Surrogate-model predictions for real and hypothetical materials.

Ni$_{2}$GeO$_{4}$ [P1]; ML-r2SCAN, quasi-harmonic to first order; r2SCAN-calculated average linear thermal expansivity at room temperature 7 ppm/K
BaPd2P2 [I4/mmm]; ML-r2SCAN; orientation-averaged linear expansion coefficient α(300 K) 18 ppm/K
Pa$_{16}$AgGe$_{7}$ [P2$_{1}$/m]; ML-r2SCAN+rVV10, quasi-harmonic to first order; r2SCAN-calculated average linear thermal expansivity at room temperature 8 ppm/K
Ta$_{3}$N [C2/m]; ML-r2SCAN, quasi-harmonic to first order; r2SCAN-calculated average linear thermal expansivity at room temperature 5 ppm/K
FeIr$_{2}$Ga$_{5}$ [P-4n2]; ML-r2SCAN, quasi-harmonic to first order; r2SCAN-calculated average linear thermal expansivity at room temperature 10 ppm/K
BiVS$_{4}$ [P2$_{1}$/c]; ML-r2SCAN; orientation-averaged linear expansion coefficient α(300 K) 18 ppm/K
Mo$_{3}$Co [Pm-3n]; ML-r2SCAN, quasi-harmonic to first order; r2SCAN-calculated average linear thermal expansivity at room temperature 7 ppm/K
MnAg$_{4}$Au$_{4}$ [I4/mmm]; ML-r2SCAN, quasi-harmonic to first order; r2SCAN-calculated average linear thermal expansivity at room temperature 18 ppm/K
YMg$_{4}$Ga$_{7}$O$_{16}$ [R-3]; ML-r2SCAN, quasi-harmonic to first order; r2SCAN-calculated average linear thermal expansivity at room temperature 8 ppm/K
W$_{2}$MoSi$_{2}$ [P4/mbm]; ML-r2SCAN, quasi-harmonic to first order; r2SCAN-calculated average linear thermal expansivity at room temperature 7 ppm/K
Cu$_{3}$In [P6$_{3}$/mmc]; ML-r2SCAN, quasi-harmonic to first order; r2SCAN-calculated average linear thermal expansivity at room temperature 18 ppm/K
K$_{3}$TaNb$_{2}$O$_{6}$(BO$_{3}$)$_{2}$ [Cm]; ML-r2SCAN, quasi-harmonic to first order; r2SCAN-calculated average linear thermal expansivity at room temperature 7 ppm/K
PbPdSn$_{2}$O$_{6}$ [Cmmm]; ML-r2SCAN, quasi-harmonic to first order; r2SCAN-calculated average linear thermal expansivity at room temperature 6 ppm/K
Ca$_{3}$ZnAl$_{4}$O$_{10}$ [Pca2$_{1}$]; ML-r2SCAN, quasi-harmonic to first order; r2SCAN-calculated average linear thermal expansivity at room temperature 8 ppm/K
KAl$_{2}$GeAs [P2$_{1}$/c]; ML-r2SCAN; orientation-averaged linear expansion coefficient α(300 K) 14 ppm/K
ScInS$_{3}$ [P6$_{1}$]; ML-r2SCAN, quasi-harmonic to first order; r2SCAN-calculated average linear thermal expansivity at room temperature 8 ppm/K